Read every value below as a machine-learned estimate of what the stated method would give, not as a calculation or measurement. Some random noise has been added.

In this work, the work of separation (relaxed, with the impurity staying on whichever surface gives the lower energy) for the Ru(0001)/anti-CdI2-structured Ta$_{2}$C(01-12) junction incorporating F impurities at 3.3e14 cm⁻² (remark: not checked against measurements) at the surrogate r2SCAN level is about 2.3 J/m².
The relaxed separation work for the Au(111)/rutile-structured RuO$_{2}$(100) junction incorporating an amount of Cl equivalent to 3/4 ML (remark: this method has passed no lab check, and failed one on pairs that react), according to surrogate r2SCAN+rVV10, is about 1.1 J/m².
Question: For Ir(001)/zircon-structured ZrSiO$_{4}$(100) with 9.3 atoms/nm² of Ti between film and substrate (remark: this method failed a lab check: a work of adhesion's change between two substrates), what is the relaxed adhesion energy (work per area to split the interface, minimized over which surface keeps the impurity) in surrogate r2SCAN+rVV10? Answer: 2.25 J/m².
Within the surrogate r2SCAN+rVV10 approximation, the relaxed film-substrate work of separation for the interface between Rh(111) and rock salt-structured TiN(001) containing 1.2e15 O atoms per square centimetre (remark: this method has passed no lab check, and failed one on pairs that react) takes the value 1.56 J/m².
The surrogate r2SCAN+rVV10 relaxed separation work for the Pt(001)/TiO$_{2}$(100) (rutile type) junction incorporating a sheet density of 3.7e14 B atoms per cm² (remark: this method failed a lab check: a work of adhesion's change between two substrates) is 1.0 J/m².
For Rh(001) on zircon-structured ZrSiO$_{4}$(101) with 1.1e15 atoms/cm² of Si trapped beneath the film (remark: not checked against measurements), surrogate r2SCAN gives the film-substrate work of separation (including relaxation, with the impurity remaining on the surface where it is more stable) as 0.8 J/m².
